compound	space group	theory	result
tetragonal V3Si3As4P2O27	P4/ncc, tetragonal	ML-DFT-HSE06	high-frequency dielectric constant ε∞ 3.0
monoclinic AgGaInTlO4	C2/m, monoclinic	ML-DFT-HSE06	high-frequency dielectric constant ε∞ 5.1
trigonal TiMnLiF6	P321, trigonal	ML-HSE06, on the structure from r2SCAN+U	high-frequency dielectric constant ε∞ 2.2
Fe3B7N14	Cc	ML-DFT-HSE06	high-frequency dielectric constant ε∞ 7.5
orthorhombic CuScSrSe3	Cmcm, orthorhombic	ML-r2SCAN and r2SCAN+rVV10	high-frequency dielectric constant ε∞ 7.8
monoclinic Sr3Cs2Br8	C2/m, monoclinic	ML-r2SCAN and r2SCAN+rVV10	high-frequency dielectric constant ε∞ 2.5
monoclinic BiV9CaO24	P21/c, monoclinic	ML-DFT-r2SCAN	high-frequency dielectric constant ε∞ 4.8
monoclinic CrRbGeSe3	P21/m, monoclinic	ML-DFT-HSE06	high-frequency dielectric constant ε∞ 7.6
tetragonal Al3AgAs2Po2	P-4m2, tetragonal	ML-r2SCANh	high-frequency dielectric constant ε∞ 9
rhombohedral LiHfGeTaO6	R3m, rhombohedral	ML-DFT-r2SCAN	ε∞ (r2SCAN) 4.6
orthorhombic BiAs3O9	C2221, orthorhombic	ML-DFT-r2SCAN	high-frequency dielectric constant ε∞ 3.5
tetragonal MoLu2O6	P42/mnm, tetragonal	ML-DFT-r2SCAN	high-frequency dielectric constant ε∞ 5.2
triclinic Cs5H25C9N6O10	P1, triclinic	ML-DFT-HSE06	high-frequency dielectric constant ε∞ 2.4
Cs2LiAgCl4	P4mm	ML-DFT-r2SCAN	ε∞ (r2SCAN) 2.8
orthorhombic PdK2Se2	Immm, orthorhombic	ML-DFT-r2SCAN	ε∞ (r2SCAN) 6.0
triclinic Sn2Sr6TeSeS6	P1, triclinic	ML-DFT-r2SCAN	high-frequency dielectric constant ε∞ 6.5
monoclinic Al4B2O9	P2/c, monoclinic	ML-DFT-r2SCAN	ε∞ (r2SCAN) 2.9
monoclinic AgRbCsAs	P21/m, monoclinic	ML-r2SCAN and r2SCAN+rVV10	high-frequency dielectric constant ε∞ 6.2
cubic Nb2MgCaO7	Fd-3m, cubic	ML-r2SCAN and r2SCAN+rVV10	high-frequency dielectric constant ε∞ 4.9
monoclinic Sr2ZnNi2P4O16	P21, monoclinic	ML-DFT-HSE06	high-frequency dielectric constant ε∞ 3.8
monoclinic H16C12N2O	Cc, monoclinic	ML-DFT-HSE06	high-frequency dielectric constant ε∞ 2.6
Li2Ca2Ge5O13	P-1	ML-DFT-r2SCAN	ε∞ (r2SCAN) 2.9
La4ScUN7	I4	ML-DFT-HSE06	high-frequency dielectric constant ε∞ 7.6
triclinic Ag3Ta3Na4Cs2Te12	P-1, triclinic	ML-DFT-r2SCAN	high-frequency dielectric constant ε∞ 5.6